formula, space group, functional, J_s [T]
SrFe2Mn4O12, C2, ML-r²SCAN+U+rVV10, 0.164